About these data: all values are estimated by a machine-learned model of the named method and are neither calculated nor measured. Some random noise has been added.

Modelling the Sn(100)/rock salt-type VN(001) stack with F at a coverage of 0.38 ML between the layers (remark: not checked against measurements) with ML-estimated r2SCAN, one finds that the relaxed adhesion energy (work per area to split the interface, minimized over which surface keeps the impurity) is 0.5 J/m2.
The segregation energy that ML-estimated r2SCAN assigns to one Zr atom in an interstitial position at the interface between amorphous Al0.6Ti0.4O1.7 and Si(001) (remark: an idealized interface; a learned potential made the glass) is about -1.9 eV.
For a system consisting of the Co_i defect at the plane of contact between NiGe and Ge(111) (remark: an idealized interface), the ML-estimated r2SCAN best-site segregation energy is about -2.5 eV.
Note on Se substituting for Si at the interface that SiGe(110) forms with V3Si (A15) (remark: an idealized interface): interfacial segregation energy with ML-estimated r2SCAN is -2.57 eV.
Q: What is the ML-estimated HSE06 binding energy for the first-neighbour pair formed by W on the Ge sublattice and the V_Si defect in SiGe, ordered as zinc blende (the real alloy is random) (remark: all defects neutral)? A: about 2.0 eV.
Applied to the Co(0001)/WO3(001) (monoclinic tungsten trioxide structure) stack with O at 12.9 atoms per nm² between the layers (remark: not checked against measurements), ML-estimated r2SCAN gives the relaxed separation energy per unit area as 0.03 J/m2.
Method: ML-estimated r2SCAN+rVV10; property: relaxed separation work (lower of the values for leaving the impurity on the film or on the substrate); structure: the interface between Rh(111) and Pt-ended PtCoO2(0001) (delafossite structure) containing 6.3 atoms of C per square nanometre (remark: this method has passed no lab check, and failed one on pairs that react); value: 4.8 J/m².
At the ML-estimated HSE06 level, the binding energy (energy released when two neutral defects form a neutral pair) for a complex of the S_Ge substitutional defect and W substituting for Si at nearest-neighbour separation in SiGe is 2.3 eV.
Our ML-estimated r2SCAN estimate of the separation energy per unit area (after relaxation, impurity kept on the side that minimizes the energy) for Cr(110) bonded to N-ended ε-TaN-type TaN(11-21) with a sheet density of 1.3e15 O atoms per cm² in between (remark: not checked against measurements) is about 1.2 J/m².
